Crystal & Theory & Remark & Result \\
\hline
NaTa0.25Sb0.75O3/KTa0.75Nb0.25O3 on LaAl0.75Y0.25O3(001) & an ML model of a dielectric-dependent hybrid+SOC & this method failed a lab check & valence band lineup (NaTa0.25Sb0.75O3 measured from KTa0.75Nb0.25O3) -0.58 eV \\
junction between KNbO3 and Ba0.5Sr0.5ZrO3 grown on LaScO3(001) & an ML model of a dielectric-dependent hybrid+SOC & this method failed a lab check & valence band lineup (KNbO3 measured from Ba0.5Sr0.5ZrO3) 0.58 eV \\
junction between KNbO3 and La0.5Bi0.5LuO3 grown on BaSn0.25Ti0.75O3(001) & an ML model of a dielectric-dependent hybrid+SOC & this method failed a lab check & valence band lineup (KNbO3 measured from La0.5Bi0.5LuO3) -0.93 eV \\
La0.5Bi0.5Al0.75Sc0.25O3/La0.5Y0.5ScO3 on GdScO3(001) & an ML model of a dielectric-dependent hybrid+SOC & this method failed a lab check & valence band lineup (La0.5Bi0.5Al0.75Sc0.25O3 measured from La0.5Y0.5ScO3) 0.26 eV \\
junction between Ba0.5Sr0.5HfO3 and Ba0.5Sr0.5ZrO3 grown on SrZr0.25Sn0.75O3(001) & an ML model of a dielectric-dependent hybrid+SOC & this method failed a lab check & valence band lineup (Ba0.5Sr0.5HfO3 measured from Ba0.5Sr0.5ZrO3) 0.00 eV \\
junction between KNb0.75Sb0.25O3 and PbTiO3 grown on SrSn0.75Ti0.25O3(001) & an ML model of a dielectric-dependent hybrid+SOC & this method failed a lab check & valence band lineup (KNb0.75Sb0.25O3 measured from PbTiO3) -1.20 eV \\
β-Al1.5Ga0.5O3/β-AlGaO3 on β-Ga2O3(001) & an ML model of a dielectric-dependent hybrid+SOC & this method failed a lab check & valence band lineup (β-Al1.5Ga0.5O3 measured from β-AlGaO3) -0.17 eV \\
junction between β-AlGaO3 and β-Al1.5Ga0.5O3 grown on β-Ga2O3(−201) & an ML model of a dielectric-dependent hybrid+SOC & this method failed a lab check & valence band lineup (β-AlGaO3 measured from β-Al1.5Ga0.5O3) 0.18 eV \\
junction between AgNbO3 and LaGa0.75In0.25O3 grown on K0.5Na0.5NbO3(001) & an ML model of a dielectric-dependent hybrid+SOC & this method failed a lab check & valence band lineup (AgNbO3 measured from LaGa0.75In0.25O3) 0.89 eV \\
junction between Na0.5Ag0.5NbO3 and SrSnO3 grown on SrTiO3(001) & an ML model of a dielectric-dependent hybrid+SOC & this method failed a lab check & valence band lineup (Na0.5Ag0.5NbO3 measured from SrSnO3) 1.45 eV \\
junction between PbSnO3 and NaNbO3 grown on SrZr0.5Hf0.5O3(001) & an ML model of a dielectric-dependent hybrid+SOC & this method failed a lab check & valence band lineup (PbSnO3 measured from NaNbO3) 0.23 eV \\
junction between SrSnO3 and BiAl0.5Sc0.5O3 grown on AgTaO3(001) & an ML model of a dielectric-dependent hybrid+SOC & this method failed a lab check & valence band lineup (SrSnO3 measured from BiAl0.5Sc0.5O3) -1.48 eV \\